Machine-learning estimates, not calculations

| formula | functional | remark | separation work [J/m^2] |
|---|---|---|---|
| film of scheelite-type SrZnF₄(001) on monoclinic MgWO₄(010) | estimated r2SCAN+rVV10 | - | 0.84 |
| film of CsCl-type TiRe(100) on orthorhombic CaZrO₃(010) | estimated r2SCAN+rVV10 | this method failed a lab check: work of separation | 1.87 |
| film of hexagonal LaGa₂(0001) on tetragonal Ni₃P(101) | estimated r2SCAN+rVV10 | - | 2.71 |
| film of rhombohedral NaErS₂(101̄4) on orthorhombic perovskite NdScO₃(001) | estimated r2SCAN+rVV10 | - | 1.09 |
| film of hexagonal PtSn(101̄1) on cubic YSe(100) | estimated r2SCAN+rVV10 | - | 2.1 |
| film of cubic LaMg(100) on hexagonal Hf₅Al₃N(101̄0) | estimated r2SCAN+rVV10 | - | 2.29 |
| P6/mmm VB2(10-11) on P63/mmc WS2(0001) | estimated r2SCAN+rVV10 | this method failed a lab check: work of separation | 0.42 |
| film of face-centered cubic Pb(100) on trigonal Pd₃P₂S₈(0001) | estimated r2SCAN+rVV10 | this method failed a lab check: work of separation | 0.21 |
| Fm-3m Ag(111) on C2/m TaAs2(10-1) | estimated r2SCAN+rVV10 | - | 1.41 |
| film of rhombohedral Sr₂NI(112̄0) on hexagonal CdS(101̄0) | estimated r2SCAN+rVV10 | - | 0.81 |
| I4/mmm TaNi2(110) on Pbam Ru5Si3(110) | estimated r2SCAN+rVV10 | - | 4.81 |
| film of MgCu2-type ScNi₂(111) on tetragonal NbAs(001) | estimated r2SCAN+rVV10 | - | 4.37 |
| film of hexagonal ScB₂(101̄1) on trigonal Ti₂O(0001) | estimated r2SCAN+rVV10 | - | 3.78 |
| film of rutile-type IrO₂(100) on A15 Nb₃Au(100) | estimated r2SCAN+rVV10 | - | 5.63 |
| film of hexagonal Ti₂AlC(0001) on hexagonal Hf₅Ge₃(101̄0) | estimated r2SCAN+rVV10 | - | 4.17 |
| P63/mmc Re(0001) on P6/mmm LaGa2(10-11) | estimated r2SCAN+rVV10 | - | 3.08 |
| film of hexagonal TaB₂(0001) on CsCl-type ErMg(111) | estimated r2SCAN+rVV10 | - | 4.44 |
| film of tetragonal Ti₅Se₄(100) on face-centered cubic Au(100) | estimated r2SCAN+rVV10 | - | 1.29 |
| R-3m As(0001) on I41md NbP(001) | estimated r2SCAN+rVV10 | - | 2.91 |
| Pm-3m NbO(100) on Fm-3m CoO(100) | estimated r2SCAN+rVV10 | this method failed a lab check: work of separation | 3.14 |
| film of CrB-type TaB(001) on cubic TiW(110) [bcc (110)] | estimated r2SCAN+rVV10 | - | 5.36 |
| film of face-centered cubic Pt(100) on B2 TlCl(110) | estimated r2SCAN+rVV10 | this method failed a lab check: work of separation | 1.19 |
| film of hexagonal NiAs(101̄0) on scheelite-type CaWO₄(001) | estimated r2SCAN+rVV10 | this method failed a lab check: work of separation | 0.31 |
| film of orthorhombic Pt₃Ge₂(001) on PuBr3-type DyCl₃(001) | estimated r2SCAN+rVV10 | this method failed a lab check: work of separation | 0.38 |